| Crystal | Space group | Case | Functional | Result |
|---|---|---|---|---|
| Ag3V15Se19 | P2_1/m, monoclinic | (0 0 1) slab | ML-r2SCAN meta-GGA | r2SCAN-calculated sulfur adsorption energy ΔE_S -0.07 eV |
| Y3W5N12 | Ia-3d, cubic | (1 0 0) slab | ML-RPBE | RPBE-calculated hydrogen adsorption energy ΔE_H* -1.02 eV |
| RhPdGe2 | Fm-3m | (110) surface | ML-RPBE | RPBE-calculated nitrogen adsorption energy ΔE_N* 1.14 eV |
| Ti13Ge3 | Pmm2, orthorhombic | (0 0 1) slab | ML-r2SCAN meta-GGA | r2SCAN-calculated oxygen adsorption energy ΔE_O -3.58 eV |
| MgIn2Se4 (magnesium indium selenide) | P-42m, tetragonal | (0 0 1) slab | ML-RPBE | adsorption energy of HCOO calculated with the RPBE functional 0.16 eV |
| LiBi2O4 | Pbcm, orthorhombic | (1 0 1) slab | ML-BEEF-vdW, on RPBE's structures | E_ads of CO (BEEF-vdW) -0.43 eV |
| Sr4ZnGa2Rh | P-31m, trigonal | (0001) slab | ML-r2SCAN meta-GGA | ΔE_ads(H2O) at the r²SCAN level -0.72 eV |
| Ti10Bi3O5 | C2/m | (101) surface | ML-RPBE | RPBE-calculated sulfur adsorption energy ΔE_S* -2.76 eV |